Neither calculated nor measured, every value below is a machine-learned model's estimate of what the named method would find. Some random noise has been added.

Entry for an interstitial Al atom in the interfacial region of Os (hcp)/Si(111) (remark: an idealized interface): estimated r2SCAN best-site segregation energy (interface minus semiconductor interior) = -2.9 eV.
The predicted neutral complex binding energy for the nearest-neighbour configuration of H occupying one Se site and an extra W atom on the monolayer in monolayer MoSe2, using estimated HSE06, is 1.39 eV.
With exchange and correlation described by estimated r2SCAN+rVV10, the impurity-modified work of separation for the Au(001)/IrO2(110) (rutile structure) stack with F impurities at 8.8e14 cm⁻² between the layers (remark: this method has passed no lab check, and failed one on pairs that react) is about 2.2 J/m2.
The estimated HSE06 data give the neutral binding energy (referenced to the two isolated neutral defects, positive if pairing is favoured) for an interstitial Ag atom in the first coordination shell of a single B atom replacing Ge in SiGe, ordered as zinc blende (the real alloy is random) as about 0.8 eV.
The short answer is that the estimated r2SCAN segregation energy (minimum dopant energy over interface sites minus its energy within the semiconductor) for an extra Fe atom between lattice sites at the junction of RhSi and Ge(001) (remark: an idealized interface) is about -2.00 eV.
Here the work of separation (relaxed separated slabs minus the joined interface, per unit area, with the impurity on its preferred side) for Ni2Si(100) (Co2Si structure) coated with Ba(110), with S at a coverage of 1.33 ML at the boundary (remark: not checked against measurements) is given by estimated r2SCAN as 0.7 J/m².
Checked the estimated r2SCAN+rVV10 relaxed interfacial work of separation for the Sb(0001)/CuAl2-type Ta2Si(101) stack with 1.3e15 S atoms per square centimetre between the layers (remark: this method has passed no lab check, and failed one on pairs that react) and got 0.3 J/m².
Note on a single Cr interstitial at the Si(001) face beneath a layer of amorphous Al0.6Ti0.4O1.7 (remark: an idealized interface; a learned potential made the glass): bulk-to-interface transfer energy (dopant energy at the best interface site minus that in the semiconductor) with estimated r2SCAN is about 0.0 eV.
[estimated r2SCAN] The bulk-to-interface transfer energy (dopant energy at the best interface site minus that in the semiconductor) for the Zr interstitial at the boundary between Si(001) and a film of NiGa (CsCl type) (remark: an idealized interface) is -2.5 eV.
The table lists the estimated HSE06 binding energy (neutral pair relative to its separate neutral parts, positive if bound) for a pair of adjacent defects in GaN (P63mc) comprising the Ag-on-Ga substitution and an extra Na atom between lattice sites as 3.7 eV.
Based on estimated HSE06, the pairing energy (isolated neutral defects minus neutral pair, positive if bound) for one Cu atom in place of a host Ge atom next to the Ti interstitial in Ge (Fd-3m) is estimated at 2.3 eV.
